Estimates for ideal, clean interfaces

We ran ML-r2SCAN+rVV10 on CuAu(101) on LiCl(001) (rock salt structure) (remark: this method failed a lab check: a work of adhesion's change between two substrates) and found that its work of separation is 0.4 J/m². When CuInTe2(110) covered by LaCd(110) is calculated with ML-r2SCAN+rVV10 (remark: this method failed a lab check: work of separation), the work of separation is 1.46 J/m². When P-3m1 SnS2(0001) on Pnma SrCaGe(001) is calculated with ML-r2SCAN+rVV10, the work of separation is 1.09 J/m². When a film of Ca(001) on BiOCl(001) is calculated with ML-r2SCAN+rVV10 (remark: this method failed a lab check: a work of adhesion's change between two substrates), the work of separation is 0.82 J/m².